Surrogate-model predictions

[ML-predicted HSE06] polar orthorhombic HfO2, Ag_Hf-V_Hf pair, q = -6: migration barrier = 2.43 eV